pyrochlore Y2Mn2O7 by ML-r²SCAN+U -> modulus of elasticity in shear 121 GPa
amorphous tantalum germanium oxide (Ta0.76Ge0.24O2.38) by ML-r²SCAN+rVV10 (remark: a learned potential made the glass) -> mass density ρ_m 6.69 g/cc
Zn2HfO4(0 1 1) (space group #61), from the bulk band edges by ML-HSE06 -> ionization energy 7.28 eV
CsAl3U2Te6 (space group #166) by ML-r²SCAN+rVV10 -> predicted energy band gap 0.00 eV